Machine-learning estimates, not calculations

formula & symmetry & case & theory & remark & result \\
\hline
corundum (alumina) & - & complex of a Zr-for-Al substitution and interstitial Cu & estimated hybrid DFT (HSE06) & shallow levels aren't counted & transition level above valence band (+1/0) 6.22 eV \\
InGaZnO4 & P2/m & Hf on Zn's site next to a vacancy of In, an ordered alloy & estimated hybrid DFT (HSE06) & - & binding energy (positive if they attract) (Hf_Zn(+2) + v_In(-2) → Hf_Zn–v_In(0)) 1.68 eV \\
ZnO (zinc oxide) & - & complex of a C-for-Zn substitution and a N-for-O substitution & ML-hybrid DFT (HSE06) & shallow levels aren't counted & transition level above valence band (+5/+4) 0.24 eV \\
GaN (gallium nitride) & - & complex of the Ga vacancy and interstitial Li & ML-estimated hybrid DFT (HSE06) & - & binding energy (positive if they attract) (Fermi level at mid-gap) 2.52 eV \\